Estimated by a model fitted to DFT

We ran ML-r2SCAN+rVV10 on orthorhombic Nb2C(100)/tetragonal Zr3GeO8(001) (remark: this method failed a lab check: work of separation) and found that its work of separation is 2.87 J/m².